Estimated by a model fitted to DFT

## face-centered cubic Al(111)/orthorhombic RuGa₂(001)
surrogate r2SCAN+rVV10 results
remark: this method failed a lab check: work of separation
work of separation: 3.11 J/m²